Surrogate-model predictions for materials that may not exist (not first-principles results).

| formula | space group | system | method | result |
|---|---|---|---|---|
| Y5Ga4 | C2/m | - | ML-DFT-r2SCAN | lowest free-carrier plasma energy 1.66 eV |
| Na3As | P63cm | - | ML-r2SCAN+rVV10 | electron density-of-states effective mass 0.105 m_0 |
| MgNb6C3S6 | C2/m | - | ML-DFT-r2SCAN | stiffness coefficient c44 53.3 GPa |
| Th3S2Cl | P63/mmc | - | ML-DFT-r2SCAN | net magnetic moment μ 0.000 Bohr magnetons per atom |
| Ti5Co2 | I4/mmm | - | ML-DFT-r2SCAN | P(E_F) 20 % |
| ScTi2AlGe | P4/mmm | - | ML-DFT-r2SCAN | interband ε_2 at 1.5 eV 24.1 |
| C7H14BrNO6 | P-1 | - | ML-r2SCAN+rVV10 shifted to the HSE06 gap | 589 nm refractive index 1.65 |
| Li2AlHfN3 | P21/c | neutral N-site vacancy (V_N) | ML-DFT-r2SCAN | ΔM_tot per vacancy 0.107 Bohr magnetons |
| TiAl9In3 | R-3 | - | ML-DFT-r2SCAN | density of states at the Fermi level 0.436 per eV per atom |
| AuZn2Si | P21/m | - | ML-DFT-r2SCAN | interband ε_2 at 0.5 eV 39.5 |
| BaCaNF | R3m | - | ML-DFT-r2SCAN | electron polaron binding energy 109 meV |
| SrMg | Pm-3m | - | ML-DFT-r2SCAN | unscreened Drude plasma energy 4.89 eV |